{"formula": "Sn(100) bonded to C-terminated Ti₃AlC(111) (antiperovskite structure)", "xc": "ML-r2SCAN+rVV10", "remark": "this method failed a lab check", "ideal work of separation [J/m²]": 2.23}
{"formula": "Cr(110) on LaGaO3(120) (orthorhombic perovskite structure)", "xc": "ML-r2SCAN+rVV10", "remark": "this method failed a lab check", "ideal work of separation [J/m²]": 2.25}
{"formula": "TiAl(101) bonded to CdF₂(110) (fluorite structure)", "xc": "ML-r2SCAN+rVV10", "remark": "this method failed a lab check", "ideal work of separation [J/m²]": 2.16}
{"formula": "Au(001) bonded to TiSi₂(010) (C54 structure)", "xc": "ML-r2SCAN+rVV10", "remark": "this method failed a lab check", "ideal work of separation [J/m²]": 2.77}
{"formula": "Re(0001) on TiSi(001) (FeB structure)", "xc": "ML-r2SCAN+rVV10", "remark": "this method failed a lab check", "ideal work of separation [J/m²]": 4.14}
{"formula": "TiN(001) bonded to MoO₂(100) (tugarinovite structure)", "xc": "ML-r2SCAN+rVV10", "remark": "this method failed a lab check", "ideal work of separation [J/m²]": 1.55}
{"formula": "Pb(111) bonded to Ta₃N₅(110) (pseudobrookite structure)", "xc": "ML-r2SCAN+rVV10", "remark": "this method failed a lab check", "ideal work of separation [J/m²]": 0.66}
{"formula": "Os(0001) bonded to ZnTiO₃(101̄4) (ilmenite structure)", "xc": "ML-r2SCAN+rVV10", "remark": "this method failed a lab check", "ideal work of separation [J/m²]": 1.66}
{"formula": "Cd(0001) on SiO2(111) (α-cristobalite structure)", "xc": "ML-r2SCAN+rVV10", "remark": "this method failed a lab check", "ideal work of separation [J/m²]": 0.45}
{"formula": "Pd(111) bonded to HfSiO₄(101) (zircon structure)", "xc": "ML-r2SCAN+rVV10", "remark": "this method failed a lab check", "ideal work of separation [J/m²]": 1.32}
{"formula": "Ag(111) bonded to Si-terminated Mo₃Si(110) (A15 structure)", "xc": "ML-r2SCAN+rVV10", "remark": "this method failed a lab check", "ideal work of separation [J/m²]": 2.19}
{"formula": "Ru(0001) bonded to SrO-terminated SrTiO₃(001) (cubic perovskite structure)", "xc": "ML-r2SCAN+rVV10", "remark": "this method failed a lab check", "ideal work of separation [J/m²]": 0.88}
{"formula": "Rh(111) bonded to Mo₂N(101) (anti-anatase structure)", "xc": "ML-r2SCAN+rVV10", "remark": "this method failed a lab check", "ideal work of separation [J/m²]": 4.04}
{"formula": "Pt(111) bonded to SnO₂(101) (rutile structure)", "xc": "ML-r2SCAN+rVV10", "remark": "this method failed a lab check", "ideal work of separation [J/m²]": 1.80}
{"formula": "Pd(001) on Y2SiO5(−111) (X2 oxyorthosilicate structure)", "xc": "ML-r2SCAN+rVV10", "remark": "this method failed a lab check", "ideal work of separation [J/m²]": 1.26}
{"formula": "Os(0001) bonded to TiAl-terminated Ti₃AlN(001) (antiperovskite structure)", "xc": "ML-r2SCAN+rVV10", "remark": "this method failed a lab check", "ideal work of separation [J/m²]": 4.72}
{"formula": "In(101) on NaCl(001) (rock salt structure)", "xc": "ML-r2SCAN+rVV10", "remark": "this method failed a lab check", "ideal work of separation [J/m²]": 0.26}
{"formula": "Re(0001) bonded to BaO(001) (rock salt structure)", "xc": "ML-r2SCAN+rVV10", "remark": "this method failed a lab check", "ideal work of separation [J/m²]": 1.03}
{"formula": "Na(110) bonded to Sr-terminated SrSnO₃(010) (orthorhombic perovskite structure)", "xc": "ML-r2SCAN+rVV10", "remark": "this method failed a lab check", "ideal work of separation [J/m²]": 0.59}
{"formula": "Al3Sc(111) on VB(101) (CrB structure)", "xc": "ML-r2SCAN+rVV10", "remark": "this method failed a lab check", "ideal work of separation [J/m²]": 3.39}
{"formula": "Ce(001) on RuO2(101) (rutile structure)", "xc": "ML-r2SCAN+rVV10", "remark": "this method failed a lab check", "ideal work of separation [J/m²]": 5.12}
{"formula": "Hf(0001) bonded to MoN(101̄0) (δ-MoN structure)", "xc": "ML-r2SCAN+rVV10", "remark": "this method failed a lab check", "ideal work of separation [J/m²]": 4.52}
{"formula": "Ta(110) bonded to V-terminated V₃Si(001) (A15 structure)", "xc": "ML-r2SCAN+rVV10", "remark": "this method failed a lab check", "ideal work of separation [J/m²]": 4.71}
{"formula": "Zr(0001) on Mg-ended KMgF3(001) (cubic perovskite structure)", "xc": "ML-r2SCAN+rVV10", "remark": "this method failed a lab check", "ideal work of separation [J/m²]": 0.84}
{"formula": "Pt(111) on TiB(210) (FeB structure)", "xc": "ML-r2SCAN+rVV10", "remark": "this method failed a lab check", "ideal work of separation [J/m²]": 5.04}
{"formula": "Li(110) bonded to TaN(110) (rock salt structure)", "xc": "ML-r2SCAN+rVV10", "remark": "this method failed a lab check", "ideal work of separation [J/m²]": 2.64}
{"formula": "Al₃Sc(111) bonded to BN(0001) (layered boron nitride structure)", "xc": "ML-r2SCAN+rVV10", "remark": "this method failed a lab check", "ideal work of separation [J/m²]": 0.32}
{"formula": "Ni(111) bonded to Ga₂O₃(100) (β-gallia structure)", "xc": "ML-r2SCAN+rVV10", "remark": "this method failed a lab check", "ideal work of separation [J/m²]": 1.05}
{"formula": "Ru(0001) bonded to MoSi₂(110) (molybdenum disilicide structure)", "xc": "ML-r2SCAN+rVV10", "remark": "this method failed a lab check", "ideal work of separation [J/m²]": 5.06}
{"formula": "CuAu(101) bonded to YTaO₄(1̄11) (M′-fergusonite structure)", "xc": "ML-r2SCAN+rVV10", "remark": "this method failed a lab check", "ideal work of separation [J/m²]": 0.73}
{"formula": "Cd(0001) bonded to CaWO₄(112) (scheelite structure)", "xc": "ML-r2SCAN+rVV10", "remark": "this method failed a lab check", "ideal work of separation [J/m²]": 0.39}
{"formula": "Mo(110) on YAlO3(100) (orthorhombic perovskite structure)", "xc": "ML-r2SCAN+rVV10", "remark": "this method failed a lab check", "ideal work of separation [J/m²]": 1.82}